crystal, space group, case, theory, remark, result
Ta(110) deposited on MoO3(100), -, -, ML-r²SCAN+rVV10 with HSE06 band edges, -, electron barrier 0.3 eV
Pt7Cu5, "Pnma, no. 62", -, ML-r²SCAN, -, shear modulus 67 GPa
cadmium orthovanadate, "P21/c, no. 14", H_i defect, ML-DD-RSH-CAM, further charges may be stable, transition level above valence band (0/-1) 4.8 eV
Ce(001) deposited on GaPO4(01−12), -, -, ML-r²SCAN+rVV10 with HSE06 band edges, -, electron barrier 1.8 eV